Values estimated by a neural network for possibly hypothetical materials (not calculations)

When BaCo2SiO6 (P2/m) is calculated with ML-r2SCAN, the shear wave velocity is 3.19 km/s.
We ran ML-r2SCAN on RhCo$_2$Fe$_3$ (P$\bar{3}$m1, #164) and found that its spin polarisation P(E$_F$) is -43 %.
When Ba$_2$K$_4$GeP$_4$ (Cc, #9) is calculated with ML-r2SCAN+rVV10, the highest lattice vibrational frequency is 331 cm^-1.
We ran ML-r2SCAN on ZnNi$_9$V$_2$ (P4/mmm, #123) and found that its bulk resistivity × electron mean free path is 39.2 ×10⁻¹⁶ Ω m².
We ran ML-r2SCAN on Ru$_2$SnCu$_2$InV$_2$ (Pmm2, #25) and found that its minimum reflectance of the dip is 51.6 %.
When Ir$_6$HfLa (P4/mmm, #123) is calculated with ML-r2SCAN, the hydrostatic bulk modulus is 238 GPa.
When InAlAu$_2$O$_6$ (R$\bar{3}$, #148) is calculated with ML-r2SCAN, the m*$_{DOS}$ (electrons) is 4.3 m_e.
When P$_2$NiPd (Amm2, #38) is calculated with ML-r2SCAN, the longitudinal speed of sound is 5.64 km/s.